* AgHoO2 [P63/mmc]: ML-GW (G0W0@HSE06) (remark: 4f levels left out) estimated band-gap energy 4.5 eV
* SrNiCs2F6 [#123]: ML-HSE06 estimated band-gap energy 6.4 eV
* MnNaCs2Br6 [#164]: ML-HSE06 estimated band-gap energy 0.0 eV
* IrZnUSc4S [#187]: ML-HSE06 estimated band-gap energy 0.0 eV
* W2TaGd [#225]: ML-HSE06 estimated band-gap energy 0.0 eV
* TiTlHI6 [#1]: ML-HSE06 estimated band-gap energy 1.7 eV
* Cs2Rb3Na2Ag8P5O20 [I222]: ML-HSE06 estimated band-gap energy 2.7 eV
* KAl2F8 [C2/m]: ML-HSE06 estimated band-gap energy 3.2 eV